Q: What does ML-r²SCAN give for amorphous Ge16S17Se55Si12 (remark: a learned potential made the glass)?
A: The static dielectric constant is 6.38.

Task: estimate the ML-r²SCAN result for amorphous Al0.57Si0.36Lu0.07O1.68 (remark: a learned potential made the glass).
Answer: static dielectric constant 6.94

Task: estimate the ML-r²SCAN result for amorphous SiWOxNy (Si:W = 92:8, O:N = 33:67) (remark: a learned potential made the glass).
Answer: static dielectric constant 7.9

Task: estimate the ML-r²SCAN result for amorphous In48Si44Al8 oxide (remark: a learned potential made the glass).
Answer: static dielectric constant 9.4

Task: estimate the ML-r²SCAN result for amorphous Se69Ti31 (remark: a learned potential made the glass).
Answer: static dielectric constant 21.5

Q: What does ML-r²SCAN give for amorphous Zn0.48Hf0.46Si0.06O1.52 (remark: a learned potential made the glass)?
A: The static dielectric constant is 15.9.

Q: What does ML-r²SCAN give for amorphous B0.85Y0.11Hf0.04O1.52 (remark: a learned potential made the glass)?
A: The static dielectric constant is 5.70.

Task: estimate the ML-r²SCAN result for amorphous Sr76Mo24 oxide (remark: a learned potential made the glass).
Answer: static dielectric constant 13.3

Task: estimate the ML-r²SCAN result for amorphous B34Ni7Si59 (2.279 g/cm3) (remark: a learned potential made the glass).
Answer: static dielectric constant 20.0

Task: estimate the ML-r²SCAN result for amorphous HfLaOxNy (Hf:La = 70:30, O:N = 70:30) (remark: a learned potential made the glass).
Answer: static dielectric constant 23.6

Q: What does ML-r²SCAN give for amorphous In0.5W0.27Ge0.17Zr0.06O2.02 (remark: a learned potential made the glass)?
A: The static dielectric constant is 13.6.

Task: estimate the ML-r²SCAN result for amorphous Si0.6Te0.34B0.06O1.97 (remark: a learned potential made the glass).
Answer: static dielectric constant 7.6

Task: estimate the ML-r²SCAN result for amorphous SiPOxNy (Si:P = 59:41, O:N = 78:22) (remark: a learned potential made the glass).
Answer: static dielectric constant 4.82

Q: What does ML-r²SCAN give for amorphous B0.74Sr0.16Si0.1O1.47 (remark: a learned potential made the glass)?
A: The static dielectric constant is 5.63.

Task: estimate the ML-r²SCAN result for amorphous Sn33In30Ga23Si14 oxide (remark: a learned potential made the glass).
Answer: static dielectric constant 12.8

Task: estimate the ML-r²SCAN result for amorphous Si0.61Mg0.2K0.12Zn0.07O1.55 (remark: a learned potential made the glass).
Answer: static dielectric constant 5.93